Machine-learning estimates, not calculations

When orthorhombic SrCaSi(001) grown on cubic SrO(100) is calculated with ML-r2SCAN+rVV10, the work of separation is 0.6 J m⁻². When cubic Rh2P(100) grown on hexagonal Pt2B(10-10) is calculated with ML-r2SCAN+rVV10, the work of separation is 4.29 J m⁻².